Machine-learning estimates, not calculations

| crystal | space group | system | method | remark | result |
|---|---|---|---|---|---|
| HfZrO4 | Pc | Mn on Zr's site next to a vacancy of Zr, an ordered alloy | ML-HSE | shallow levels aren't counted | ε(0/1+) − Ev 1.09 eV |
| corundum aluminium oxide | #167 | vacancy-mediated cadmium diffusion on the aluminum sublattice, 4- charge state | ML-estimated HSE | - | migration barrier 2.47 eV |
| diamond cubic elemental silicon | - | selenium-lithium pair (Se(Si)–Li(i)) | surrogate HSE | - | binding energy of the complex for neutral defects (> 0 is attractive) 0.54 eV |
| ordered zinc blende In0.5Ga0.5As | #115 | vacancy-mediated fluorine diffusion on the arsenic sublattice, 3+ charge state | estimated r²SCAN | - | migration barrier 2.19 eV |
| bixbyite In2O3 | Ia-3 | P on In's site next to a vacancy of O | ML-HSE | shallow levels aren't counted | ε(2+/4+) − Ev 1.85 eV |
| tungstenite (tungsten(IV) sulfide) | #194 | defect pair of titanium on the tungsten site and interstitial vanadium | estimated HSE | - | binding energy of the complex for Ti(W) (q = -1) + vanadium(i) (q = +2) ⇌ (Ti(W)-vanadium(i)) (q = +1) (> 0 is attractive) 1.58 eV |
| bixbyite scandium(III) oxide | #206 | vacancy-mediated lithium diffusion on the scandium sublattice, 5- charge state | estimated HSE | - | migration barrier 1.77 eV |
| rock salt zirconium(III) nitride | #225 | vacancy-mediated zinc diffusion on the nitrogen sublattice | estimated r²SCAN | - | migration barrier 3.56 eV |
| α-quartz germanium oxide | #152 | lithium-vacancy pair (Li(Ge)–V(Ge)) | ML-predicted HSE | - | binding energy of the complex for EF at the CBM (> 0 is attractive) -3.93 eV |
| monoclinic hafnium dioxide | - | defect pair of zirconium on the hafnium site and interstitial vanadium | ML-estimated HSE | shallow levels aren't counted | ε(0/1+) − Ev 3.97 eV |
| m-zirconium oxide | - | hafnium-phosphorus pair (Hf(Zr)–P(O)) | ML-HSE | shallow levels aren't counted | ε(3+/5+) − Ev 2.22 eV |
| 4H-carborundum | #186 | defect pair of scandium on the carbon site and vanadium on the silicon site | ML-estimated HSE | - | binding energy of the complex for neutral defects (> 0 is attractive) 1.61 eV |
| alpha-gallium mononitride | - | yttrium-vacancy pair (Y(Ga)–V(N)) | ML-predicted HSE | - | binding energy of the complex for Y(Ga) (q = 0) + V(N) (q = +2) ⇌ (Y(Ga)-V(N)) (q = +2) (> 0 is attractive) 0.56 eV |
| cubic Y2O3 | Ia-3 | Ta on Y's site next to interstitial Cu | ML-estimated HSE | - | binding energy of the complex for Ta(Y) (q = 0) + Cu(i) (q = +1) ⇌ (Ta(Y)-Cu(i)) (q = +1) (> 0 is attractive) 1.02 eV |
| beta-gallia | #12 | calcium-iodine pair (Ca(Ga)–I(O)) | ML-HSE | - | binding energy of the complex for EF at the CBM (> 0 is attractive) 0.56 eV |
| orthorhombic nickel monosilicide | #62 | vacancy-mediated sulfur diffusion on the silicon sublattice | estimated r²SCAN | - | migration barrier 1.55 eV |
| B4 zinc monoxide | - | chromium-nitrogen pair (Cr(i)–N(i)) | estimated HSE | - | binding energy of the complex for Cr(i) (q = +1) + N(i) (q = 0) ⇌ (Cr(i)-N(i)) (q = +1) (> 0 is attractive) 1.85 eV |
| zinc-blende GaSb | F-43m | I on Sb's site next to Si on Sb's site | ML-HSE | - | binding energy of the complex for EF at the VBM (> 0 is attractive) 0.43 eV |
| h-boron nitride | #194 | nitrogen-chlorine pair (N(B)–Cl(i)) | estimated HSE | - | binding energy of the complex for neutral defects (> 0 is attractive) 3 eV |
| low quartz (silicon(IV) oxide) | - | phosphorus-carbon pair (P(Si)–C(i)) | ML-predicted HSE | - | binding energy of the complex for P(Si) (q = +1) + C(i) (q = -2) ⇌ (P(Si)-C(i)) (q = -1) (> 0 is attractive) 3.65 eV |
| 2H-molybdenum(IV) sulfide | #194 | fluorine-selenium pair (F(S)–Se(S)) | ML-predicted HSE | - | binding energy of the complex for F(S) (q = 0) + Se(S) (q = 0) ⇌ (F(S)-Se(S)) (q = 0) (> 0 is attractive) 0.05 eV |
| rhombohedral lanthanum aluminum oxide | #167 | gallium diffusing interstitially, 3+ charge state | ML-predicted r²SCAN | - | migration barrier 0.93 eV |
| β-trisilicon tetranitride | #176 | arsenic diffusing interstitially, neutral charge state | estimated HSE | - | migration barrier 0.29 eV |
| alpha-germanium | - | gallium-antimony pair (Ga(Ge)–Sb(Ge)) | estimated HSE | - | binding energy of the complex for Ga(Ge) (q = -1) + Sb(Ge) (q = +1) ⇌ (Ga(Ge)-Sb(Ge)) (q = 0) (> 0 is attractive) 0.44 eV |
| Si2N2O | Cmc21 | Ge on Si's site next to Ta on Si's site | estimated HSE | shallow levels aren't counted | ε(3−/2−) − Ev 6.19 eV |
| wurtzite aluminium nitride | - | lithium-carbon pair (Li(Al)–C(i)) | estimated HSE | - | binding energy of the complex for EF at the CBM (> 0 is attractive) -1.44 eV |
| ZnTe | F-43m | N on Te's site next to interstitial C | estimated HSE | - | binding energy of the complex for N(Te) (q = -1) + C(i) (q = +2) ⇌ (N(Te)-C(i)) (q = +1) (> 0 is attractive) 2.38 eV |
| rutile tin(IV) oxide | #136 | silver-gallium pair (Ag(Sn)–Ga(Sn)) | surrogate HSE | - | binding energy of the complex for Ag(Sn) (q = -2) + Ga(Sn) (q = -1) ⇌ (Ag(Sn)-Ga(Sn)) (q = -3) (> 0 is attractive) -0.32 eV |